Predictions of a model fitted to DFT for real and hypothetical materials

We ran ML-r2SCAN on the (100) cubic Ba₃Ca₅In₂O₁₁ surface (No. 216) (from the bulk band edges) and found that its ionization energy is 3.93 eV.
When the (001) orthorhombic Hf₂Ti₄ReCN₄ surface (No. 25) is calculated with an ML model of the study of adsorption in HSE06+D4 (starting from r2SCAN's structures), the adsorption energy of OH by HSE06+D4 is -0.95 eV.
We ran ML-r2SCAN on monoclinic BaB₂S₄ (No. 9) and found that its static dielectric constant is 9.2.
We ran ML-r2SCAN on LuSi on GaP(110) and found that its interface energy is -0.32 J/m².
We ran ML-r2SCAN on the (001) facet of monoclinic Mg₂O(SO₄) (No. 12) (from the bulk band edges) and found that its ionization energy is 8.23 eV.
We ran ML-PBEsol + SOC on hexagonal TaRh₂ (No. 194) and found that its phonon-limited resistivity at 300 K is 100 μΩ cm.
We ran ML-r2SCAN+rVV10 with HSE06 band edges on TiW(100) [Fd3̄m] [bcc (100)]/Ca₂SiO₄(100) [Pnma] (remark: this method failed a lab check) and found that its electron barrier is 1.11 eV.
When orthorhombic Ba₃ScN₃ (No. 62) is calculated with ML-r2SCAN, the bulk modulus is 55 GPa.
When a N atom occupying a Se lattice site in orthorhombic Mg₃SeS₂ (No. 71) is calculated with ML-HSE06 (remark: further charges may be stable), the transition level above valence band (0/-1) is 0.43 eV.
When tetragonal Sr₂PtN₂ (No. 139) is calculated with ML-r2SCAN and HSE06, the static dielectric constant is 16.4.
When the (010) orthorhombic Zn₃OSe₂ surface (No. 36) is calculated with ML-r2SCAN+rVV10, the surface energy is 0.53 J/m2.
When the SrBr₂(110) [P4/n]/CuGaSe₂(101) [I4̄2d] interface is calculated with ML-r2SCAN+rVV10 with HSE06 band edges, the valence offset (film less substrate) is -2.12 eV.
We ran ML-HSE06 on an Al atom occupying a Si lattice site in cubic Sr₃In₂Si₃O₁₂ (No. 230) (remark: further charges may be stable) and found that its transition level above valence band (+1/0) is 0.46 eV.
We ran ML-r2SCAN+rVV10 on glassy SrO-La₂O₃ (molar ratio 73.4:26.6) (remark: a learned potential made the glass) and found that its formation energy is -3.21 eV/atom.
We ran ML-r2SCAN+rVV10 on rhombohedral Mg₂Al₂Te₂S₃ (No. 160) (T = 300 K) and found that its isotopically pure lattice thermal conductivity is 7.3 W/(m K).
When glassy B₂O₃-SiO₂-ZrO₂ (molar ratio 73.9:19.1:7) is calculated with ML-r2SCAN (remark: a learned potential made the glass), the static dielectric constant is 3.86.
We ran ML-r2SCAN+rVV10 on glassy W₅₁Te₄₉ (remark: a learned potential made the glass) and found that its formation energy is 0.08 eV/atom.
We ran ML-r2SCAN+U on monoclinic Mn₅SnF₁₅ (No. 5) and found that its shear modulus is 22.4 GPa.
We ran ML-r2SCAN+rVV10 on amorphous Zn71P29 oxynitride with 35% N (remark: a learned potential made the glass) and found that its formation energy is -1.44 eV/atom.
When a Cr atom occupying a Li lattice site in alpha-Li₂O (in the growth environment that most promotes this defect) is calculated with ML-r2SCAN with HSE06 band edges (remark: further charges may be stable), the formation energy with Fermi level in mid gap is 2.00 eV.
We ran ML-r2SCAN+U+rVV10 on monoclinic Zr₅Sn₂O₁₂ (No. 11) and found that its bulk modulus is 82 GPa.
When P18H16Lu2O2 (P-1) is calculated with ML-r2SCAN+rVV10, the mean electron effective mass is 1.76 m_e.
We ran ML-r2SCAN on tetragonal RbGdF₄ (No. 123) and found that its static dielectric constant is 7.6.
We ran ML-r2SCAN on LaZrGa3HgSb2O12 (P-4) (temperature: 300) and found that its mean lattice thermal conductivity with one isotope of each element at 300 K by the Boltzmann equation in r2SCAN is 1.55 W/(m K).